At the ML-r2SCAN+rVV10 level, rhodium(001) on lanthanum hexaboride (111) (remark: this method failed a lab check) shows a reversible work per unit area to separate the interface into two free surfaces of 3.69 J/m2.
According to ML-r2SCAN, quasi-harmonic to first order, Ca₂Ru₂CAs₂ (C2/m, monoclinic) has a direction-averaged linear expansion coefficient αL(300 K) computed with the r2SCAN functional of 10.5 ppm/K.
According to ML-r²SCAN, LaIr₂P₂ (101) (P4/nmm, tetragonal) has a work function of 3.15 eV.
According to ML-G0W0 with spin-orbit coupling, HfTeF₂ (P4/nmm, tetragonal) has a predicted bandgap of 1.61 eV.